Within ML-r2SCAN+rVV10, BaPd2As (space group Pmmn) is found to have a dip reflectivity R_dip of 31.1 %.
Y2C2Se (space group C2/c, No. 15) was studied in ML-r2SCAN meta-GGA, where its stiffness coefficient c44 equals 45.6 GPa.